Within ML-HSE06 + spin-orbit coupling, the GaAs0.5625Sb0.4375/Al0.75Ga0.25As heterojunction on a (001) InP substrate (remark: this method failed a lab check) is found to have a CBM of Al0.75Ga0.25As relative to GaAs0.5625Sb0.4375 of 0.25 eV. Within ML-HSE06 + spin-orbit coupling, the In0.125Ga0.875As/GaAs0.125P0.875 heterojunction on a (001) Al0.375Ga0.625As substrate (remark: this method failed a lab check) is found to have a CBM of GaAs0.125P0.875 relative to In0.125Ga0.875As of 0.23 eV. Within ML-HSE06 + spin-orbit coupling, the Al0.25Ga0.75As/In0.5625Ga0.4375As0.625P0.375 heterojunction on a (001) Al0.625Ga0.375As substrate (remark: this method failed a lab check) is found to have a CBM of In0.5625Ga0.4375As0.625P0.375 relative to Al0.25Ga0.75As of -0.40 eV. Within ML-HSE06 + spin-orbit coupling, the Hg0.6875Mg0.3125Se/Hg0.1875Zn0.125Cd0.6875Se heterojunction on a (001) Zn0.125Cd0.875Se substrate (remark: this method failed a lab check) is found to have a CBM of Hg0.1875Zn0.125Cd0.6875Se relative to Hg0.6875Mg0.3125Se of 0.29 eV. the Hg0.0625Zn0.9375S0.8125Te0.1875/Si0.09375Ge0.90625 heterojunction on a (001) GaP substrate was studied in ML-HSE06 + spin-orbit coupling (remark: this method failed a lab check), where its CBM of Si0.09375Ge0.90625 relative to Hg0.0625Zn0.9375S0.8125Te0.1875 equals -0.11 eV. Within ML-HSE06 + spin-orbit coupling, the Ge/GaAs0.9375Sb0.0625 heterojunction on a (001) GaAs substrate (remark: this method failed a lab check) is found to have a CBM of GaAs0.9375Sb0.0625 relative to Ge of -0.05 eV. Within ML-HSE06 + spin-orbit coupling, the In0.0625Ga0.9375As0.5Sb0.5/Al0.75Ga0.25As0.75P0.25 heterojunction on a (001) GaAs substrate (remark: this method failed a lab check) is found to have a CBM of Al0.75Ga0.25As0.75P0.25 relative to In0.0625Ga0.9375As0.5Sb0.5 of -0.04 eV. Within ML-HSE06 + spin-orbit coupling, the Zn0.125Cd0.1875Mg0.6875Te/HgTe heterojunction on a (001) MgTe substrate (remark: this method failed a lab check) is found to have a CBM of HgTe relative to Zn0.125Cd0.1875Mg0.6875Te of -1.58 eV. Ge/In0.875Ga0.125P on InAs(001) was studied in ML-HSE06 + spin-orbit coupling (remark: this method failed a lab check), where its CBM of In0.875Ga0.125P relative to Ge equals 0.38 eV. Within ML-HSE06 + spin-orbit coupling, the GaAs0.25P0.75/Sn heterojunction on a (001) GaAs substrate (remark: this method failed a lab check) is found to have a CBM of Sn relative to GaAs0.25P0.75 of -0.17 eV. Within ML-HSE06 + spin-orbit coupling, AlSb/In0.5625Al0.4375As0.6875Sb0.3125 on InAs(110) (remark: this method failed a lab check) is found to have a CBM of In0.5625Al0.4375As0.6875Sb0.3125 relative to AlSb of -0.73 eV. the In0.8125Ga0.1875As0.875P0.125/Zn0.75Mg0.25Se heterojunction on a (001) InP substrate was studied in ML-HSE06 + spin-orbit coupling (remark: this method failed a lab check), where its CBM of Zn0.75Mg0.25Se relative to In0.8125Ga0.1875As0.875P0.125 equals 0.76 eV. Within ML-HSE06 + spin-orbit coupling, the GaAs0.3125Sb0.6875/In0.375Al0.625As0.875Sb0.125 heterojunction on a (001) GaAs substrate (remark: this method failed a lab check) is found to have a CBM of In0.375Al0.625As0.875Sb0.125 relative to GaAs0.3125Sb0.6875 of -0.04 eV. Within ML-HSE06 + spin-orbit coupling, the In0.25Al0.75Sb/In0.75Al0.25As0.9375Sb0.0625 heterojunction on a (001) Ge0.875Sn0.125 substrate (remark: this method failed a lab check) is found to have a CBM of In0.75Al0.25As0.9375Sb0.0625 relative to In0.25Al0.75Sb of -0.55 eV. the Si/Si0.0625Ge0.9375 heterojunction on a (001) Si substrate was studied in ML-HSE06 + spin-orbit coupling (remark: this method failed a lab check), where its CBM of Si0.0625Ge0.9375 relative to Si equals 0.36 eV. the In0.875Al0.125P0.25Sb0.75/InAs0.125P0.875 heterojunction on a (001) GaSb substrate was studied in ML-HSE06 + spin-orbit coupling (remark: this method failed a lab check), where its CBM of InAs0.125P0.875 relative to In0.875Al0.125P0.25Sb0.75 equals -0.28 eV.